Estimates from a network trained on simulations for possibly hypothetical materials (not calculations):

When Y3Mo2Te6 (space group I4/mmm, no. 139) is calculated with ML-r2SCAN, the reflectance at 633 nm is 35.8 %.
We ran ML-r2SCAN on Er2FeNi6 (space group P-3m1, no. 164) and found that its reflectance at 633 nm is 61.8 %.
We ran ML-r2SCAN+rVV10 on In2Cu5NiBi2Pd2Au2 (space group C2/m) and found that its reflectance at 633 nm is 66.4 %.
When PdAuAl4 (space group P-3m1, no. 164) is calculated with ML-r2SCAN, the reflectance at 633 nm is 84.8 %.
We ran ML-r2SCAN on ScNb2Sn2 (space group P4/mbm) and found that its reflectance at 633 nm is 50.9 %.
When ordered HfPtNiIn0.5Al0.5 (space group P-4m2, no. 115) is calculated with ML-r2SCAN, the reflectance at 633 nm is 40.7 %.
When NdIr2 (space group Fd-3m, no. 227) is calculated with ML-r2SCAN, the reflectance at 633 nm is 69.0 %.
We ran ML-r2SCAN on Co6Ge2Te (space group P-62m, no. 189) and found that its reflectance at 633 nm is 57.3 %.
When MgAuPd (space group C2/m) is calculated with ML-r2SCAN, the reflectance at 633 nm is 66.0 %.
When La2Hf2MnFeAu34 (space group R3m, no. 160) is calculated with ML-r2SCAN, the reflectance at 633 nm is 64.6 %.
We ran ML-r2SCAN on Ga3Zr2Cu2 (space group C2/m) and found that its reflectance at 633 nm is 52.7 %.
When MnFeGe2 (space group P4/mmm, no. 123) is calculated with ML-r2SCAN, the reflectance at 633 nm is 56.4 %.